Surrogate-model predictions

- monoclinic HfO2, complex of the N_i defect and an extra Co atom between lattice sites at nearest-neighbour separation: surrogate HSE06 (remark: shallow levels aren't counted) thermodynamic charge transition level (-1/-2) from the valence band 3.59 eV
- alpha-GaN, complex of Y in place of one Ga atom and a F_i interstitial: estimated HSE06 binding energy at E_F = mid-gap 0.76 eV